Machine-learning estimates, not calculations

a Sr3Ti2O7(001)/lanthanum oxyfluoride (001) stack was studied in estimated r2SCAN+rVV10, where its work of separation equals 1.37 J/m². Pm-3m LaSn3(110) on Pnma TiSi(001) was studied in estimated r2SCAN+rVV10, where its work of separation equals 2.01 J/m². a thallium iodide (010)/MgB9N(0001) stack was studied in estimated r2SCAN+rVV10, where its work of separation equals 0.58 J/m². an iridium(001) coating on niobium pentoxide (111) was studied in estimated r2SCAN+rVV10 (remark: this method failed a lab check: a work of adhesion's change between two substrates), where its work of separation equals 1.47 J/m². Within estimated r2SCAN+rVV10, a barium orthostannate (001)/SiC2N4(100) stack is found to have a work of separation of 0.62 J/m². Within estimated r2SCAN+rVV10, an indium(101)/silver selenate (001) stack (remark: this method failed a lab check: work of separation) is found to have a work of separation of 0.99 J/m². Fm-3m Co2MnSi(111) on Pmmn Cu3Al(100) was studied in estimated r2SCAN+rVV10, where its work of separation equals 3.38 J/m². an AlInAs2(100) [zincblende (110)]/yttrium scandate (001) stack was studied in estimated r2SCAN+rVV10, where its work of separation equals 1.99 J/m². Within estimated r2SCAN+rVV10, a La3TaO7(100)/CZTS(001) stack is found to have a work of separation of 1.78 J/m². Within estimated r2SCAN+rVV10, a calcium(111)/potassium oxide (111) stack (remark: this method failed a lab check: work of separation) is found to have a work of separation of 0.26 J/m². Within estimated r2SCAN+rVV10, an iron(110) coating on B-terminated zirconium diboride (0001) (remark: this method has passed no lab check, and failed one on pairs that react) is found to have a work of separation of 5.28 J/m². a LiPb(01-12)/tin dioxide (110) stack was studied in estimated r2SCAN+rVV10 (remark: this method failed a lab check: work of separation), where its work of separation equals 1.57 J/m². a Co2FeAl(100)/niobium arsenide (001) stack was studied in estimated r2SCAN+rVV10, where its work of separation equals 4.49 J/m². Within estimated r2SCAN+rVV10, an iron(110)/silver aluminate (10-10) stack (remark: this method failed a lab check: work of separation) is found to have a work of separation of 1.99 J/m². a BiTi8O7(010)/Ta2Ni(101) stack was studied in estimated r2SCAN+rVV10, where its work of separation equals 3.16 J/m². I-42m Cu2HgSiTe4(001) on P63mc KSnAs(10-10) was studied in estimated r2SCAN+rVV10, where its work of separation equals 0.55 J/m². a silver bromide (110)/HfPdSn(110) stack was studied in estimated r2SCAN+rVV10, where its work of separation equals 1.57 J/m². Within estimated r2SCAN+rVV10, a LiAlGe(110)/sodium bromide (100) stack is found to have a work of separation of 0.43 J/m². a zirconium nitride (100)/TiRe(100) stack was studied in estimated r2SCAN+rVV10, where its work of separation equals 6.36 J/m². Within estimated r2SCAN+rVV10, P63/mmc Sr(10-11) on Fm-3m NaBr(100) (remark: this method failed a lab check: work of separation) is found to have a work of separation of 0.36 J/m². Pm-3m NiAl(111) on P63/mmc NiAs(10-11) was studied in estimated r2SCAN+rVV10, where its work of separation equals 3.1 J/m². Within estimated r2SCAN+rVV10, R32 Ni3Se2(10-11) on I4/mcm V5Si3(100) is found to have a work of separation of 3.01 J/m². a zirconium disilicide (021)/PtSn2(111) stack was studied in estimated r2SCAN+rVV10, where its work of separation equals 1.51 J/m². Pm-3m NdHg(100) on F-43m GaP(110) was studied in estimated r2SCAN+rVV10 (remark: this method failed a lab check: work of separation), where its work of separation equals 2.2 J/m².